# Approximate values from a learned model for known or invented materials (not simulated directly)

Calculations on a bilayer of SbAsO4 with ML-r2SCAN+rVV10 (remark: this method failed a lab check) yield an ideal work of separation of 0.436 J m-2.

Calculations on a bilayer of BiAsO4 with ML-r2SCAN+rVV10 (remark: this method failed a lab check) yield an ideal work of separation of 0.437 J m-2.

With ML-r2SCAN+rVV10, we obtain for a bilayer of GaS3 (remark: this method failed a lab check) an ideal work of separation of 0.277 J m-2.

With ML-r2SCAN+rVV10, we obtain for a bilayer of PbBi2Te4 (remark: this method failed a lab check) an ideal work of separation of 0.307 J m-2.

With ML-r2SCAN+rVV10, we obtain for a bilayer of As2SSe2 (remark: this method failed a lab check) an ideal work of separation of 0.315 J m-2.

With ML-r2SCAN+rVV10, we obtain for a bilayer of ZnIn2Se4 (remark: this method failed a lab check) an ideal work of separation of 0.340 J m-2.

Calculations on a bilayer of CuTe2Cl with ML-r2SCAN+rVV10 (remark: this method failed a lab check) yield an ideal work of separation of 0.329 J m-2.

With ML-r2SCAN+rVV10, we obtain for a bilayer of NiSeO3 (remark: this method failed a lab check) an ideal work of separation of 0.344 J m-2.